Properties predicted by machine learning for real and hypothetical materials:

* silicon titanium oxynitride glass (Si₀.₉Ti₀.₁O₁.₃₈₁N₀.₄₁₃): ML-HSE06 (remark: a learned potential made the glass) predicted electronic band gap taking tail states into account 3.33 eV
* tantalum silicon scandium oxynitride glass (Ta₀.₄₇Si₀.₃₃Sc₀.₂O₁.₃₉₈N₀.₄₉₁): ML-HSE06 (remark: a learned potential made the glass) predicted electronic band gap taking tail states into account 3.67 eV
* amorphous Si26Ga15S59: ML-r2SCAN+D3 (remark: a learned potential made the glass) predicted bandgap without tail states 2.45 eV
* Si₀.₃₈Ta₀.₃₂Sr₀.₃Ox glass: ML-r2SCAN (remark: a learned potential made the glass) predicted electronic band gap taking tail states into account 4.03 eV